Estimates, from a fitted model

Columns: ML-estimated workfunction [electronvolts]; ML-estimated Debye temperature [kelvin]; ML-estimated bulk modulus [GPa]; ML-estimated formation enthalpy per atom [eV/atom]; ML-estimated mean atomic volume [Å³]
Fe₀.₈₉₅₈Mg₀.₀₄₇₁O | 4.52, 480, 165, -1.54, 10.1
B6W | 5.01, 850, 269, -0.20, 7.7
Nb₃.₉₃Ge₀.₀₇ | 4.29, 270, 176, -0.05, 18.1
BaFe₁.₉Co₀.₁As₂ | 3.18, 300, 69, -0.62, 20
F1 Se1 Sm1 | 5.10, 310, 91, -3.14, 19.3
F7 Ga3 | 5.43, 290, 32.2, -2.70, 13.8
Zn₁.₆₃Si₀.₃₇O₂ (P6₃mc) | 4.89, 430, 128, -2.10, 12.1
As1 Cr2 S4 | 5.35, 330, 53, -0.67, 18.7
CH₅N₂SnCl₃ | 5.00, 200, 11.2, -0.49, 15.4
Ag9 S9 Sb5 Te5 | 5.21, 150, 34.6, -0.18, 25
P6 Sr1 | 4.25, 290, 32.6, -0.43, 22
TlBi₀.₈₄Sb₀.₁₆Te₂ | 4.77, 160, 34.9, -0.25, 34
SmErBi2O6 | 4.52, 290, 87, -2.50, 15.5
Fe1 O2 Pd1 | 4.81, 430, 180, -1.14, 11.3
digadolinium carbide | 2.78, 220, 56, -0.42, 23
As2 Cs1 Ni2 (I4/mmm) | 1.32, 190, 38.9, -0.46, 23
Ag2 I6 Se1 | 5.30, 120, 17.5, -0.12, 35
Sr₀.₃₉La₀.₆₁B₆ | 2.56, 820, 171, -0.48, 10.2
Ag2 Ga2 H8 In2 S3 | 4.69, 210, 24.3, -0.18, 15.7
La₀.₁Ca₀.₉B₆ | 2.83, 830, 166, -0.44, 10.3
Cl3 H6 N1 O1 Pb1 | 4.83, 210, 20.3, -0.83, 14.0
Ho1 Li1 Si1 | 2.85, 380, 65, -0.65, 19.6
Te₀.₀₃O₀.₉₇ | 6.17, 210, 7.1, 0.06, 14.5
Ge1 Nb2 O4 | 4.14, 450, 140, -2.35, 12.8
Ca2N0.92Sb0.08 (R-3m) | 3.07, 310, 46.3, -0.91, 24
N1 Sc2 | 2.96, 560, 123, -1.49, 15.7
Ca₀.₃₆La₀.₆₄B₆ | 2.69, 840, 174, -0.47, 10.0